Machine-learning estimates, not calculations

At the surrogate HSE06 level, a K_i-F_O pair in ferroelectric orthorhombic hafnium dioxide (remark: shallow levels aren't counted) shows a transition level above valence band (+2/0) of 5.15 eV.